Machine-learning estimates, not calculations

An In–Li defect pair (In_Ga–Li_Ga) in monoclinic gallium oxide was studied in ML-predicted HSE06, where its Eb (isolated defects minus complex) for neutral defects equals 0.08 eV.
Within surrogate r2SCAN, O migration by the interstitial mechanism in SiC in P63mc (4H, charge +2) is found to have a migration barrier of 2.9 eV.